formula & theory & film–substrate separation [angstrom] \\
\hline
CuZn(110) on Si3N4(10−10) (β-silicon nitride structure) & ML-r2SCAN+rVV10 & 1.9 \\
LaScO3 (010) with a CuPd (110) overlayer & ML-r2SCAN+rVV10 & 1.9 \\
YPO4 (100) with an Ag (111) overlayer & ML-r2SCAN+rVV10 & 2.2 \\
Au(001) on Sc-ended ScB2(0001) (aluminium diboride structure) & ML-r2SCAN+rVV10 & 2.2 \\
Sr(001) on Ti-ended Ti2SnC(0001) (211 MAX structure) & ML-r2SCAN+rVV10 & 3.0 \\
VB (111) with a Ce (001) overlayer & ML-r2SCAN+rVV10 & 2.1 \\
LaPO4 (010) with a Re (0001) overlayer & ML-r2SCAN+rVV10 & 2.1 \\
Al2SiO5 (101) with an Ag (001) overlayer & ML-r2SCAN+rVV10 & 1.9 \\
La(111) on HfN(001) (rock salt structure) & ML-r2SCAN+rVV10 & 2.7 \\
BiOCl (001) with a CuPd (110) overlayer & ML-r2SCAN+rVV10 & 2.5 \\
B-terminated YB2 (0001) with an Al (111) overlayer & ML-r2SCAN+rVV10 & 1.8 \\
Au(001) on AlF3(01−12) (rhombohedral trifluoride structure) & ML-r2SCAN+rVV10 & 2.3 \\
Pb(001) on Ta-ended TaN(10−11) (tungsten carbide structure) & ML-r2SCAN+rVV10 & 2.5 \\
WSi-terminated W5Si3 (110) with a Sr (111) overlayer & ML-r2SCAN+rVV10 & 2.3 \\
Ni(111) on CaWO4(112) (scheelite structure) & ML-r2SCAN+rVV10 & 1.4 \\
Hf-terminated HfB2 (0001) with a Mo (110) overlayer & ML-r2SCAN+rVV10 & 2.5 \\
MgF2 (100) with a Bi (0001) overlayer & ML-r2SCAN+rVV10 & 3.0 \\
Mo-terminated MoC (0001) with an Al (001) overlayer & ML-r2SCAN+rVV10 & 2.1 \\
In(101) on La2SiO5(−101) (X1 oxyorthosilicate structure) & ML-r2SCAN+rVV10 & 2.3 \\
Zr-terminated Zr2SnC (0001) with an Au (001) overlayer & ML-r2SCAN+rVV10 & 2.2 \\
Fe(110) on LaAlO3(11−20) (rhombohedral perovskite structure) & ML-r2SCAN+rVV10 & 1.6 \\
Co(0001) on AlF3(11−20) (rhombohedral trifluoride structure) & ML-r2SCAN+rVV10 & 2.4 \\
β-silicon nitride-type Si3N4 (10−10) with a Li (110) overlayer & ML-r2SCAN+rVV10 & 1.3 \\
TiAl(101) on YVO4(100) (zircon structure) & ML-r2SCAN+rVV10 & 1.4 \\